Estimates, from a fitted model

# ML-estimated lattice thermal conductivity [W/m·K]; ML-estimated shear modulus G [GPa]
LuNi0.85Co0.15Sb | 3.7 61
ZnSiSb2 | 11 33.2
ZrSRu2 | 5.1 78
TbAgAl2 | 4.3 50.1
TbSbS | 3.9 40.9
Ca5GaV2 | 2.8 16.2
NdCr3Si2Rh2 | 9 73
K2MgTe4Sn | 0.62 9.8
Nb0.8Mn0.9Cd0.1Sb | 3.2 57
Co0.25Cr0.97Nd0.03S2 | 8 42.4
La0.89Co4Sb11.92Bi0.1 | 2.3 60
FeTb2Te | 3.4 31.6
RbMgSb | 2.5 14.9
ScAuIn | 4.6 44.6
CoSbMo0.024W0.776 | 3.6 73